Predictions of a model fitted to DFT for known or invented materials:

| Formula | Space group | Theory | C$_{13}$ [GPa] |
|---|---|---|---|
| Mg3AuTi | Cmcm | ML-r2SCAN | 43 |
| MgHf4Rh5 | P4/mmm | ML-r2SCAN | 139 |
| Ta$_4$Ni$_9$Pt$_3$ | P$\bar{6}$, #174 | ML-r2SCAN | 174 |
| Y$_3$InSe$_6$ | Cmc2$_1$, #36 | ML-r2SCAN+rVV10 and r2SCAN | 37 |
| HfGaSn2 | P4/mmm | ML-r2SCAN | 65 |
| U$_2$GeB$_2$MoP$_2$ | Pnma, #62 | ML-r2SCAN | 79 |
| TiAuNbGa | Pmmm | ML-r2SCAN | 123 |
| Sc$_3$As$_4$Bi$_4$ | Immm, #71 | ML-r2SCAN | 40 |
| TbPd2Ge2 | I4/mmm | ML-r2SCAN | 111 |
| BaMg$_2$P$_2$ | P$\bar{3}$m1, #164 | ML-r2SCAN+rVV10 | 30 |
| SrZnOTe | P3m1, #156 | ML-r2SCAN | 30 |
| CdFeSe$_4$ | P2/m, #10 | ML-r2SCAN+rVV10 | 29 |
| Pd$_3$B$_2$ | Pmn2$_1$, #31 | ML-r2SCAN | 157 |
| Mn2RhIrSn4 | C2/m | ML-r2SCAN | 67 |
| CrO(SO$_4$) | P$\bar{1}$, #2 | ML-r2SCAN | 51 |
| Sn$_3$Sb$_2$Te | I4/mmm, #139 | ML-r2SCAN+rVV10 | 22 |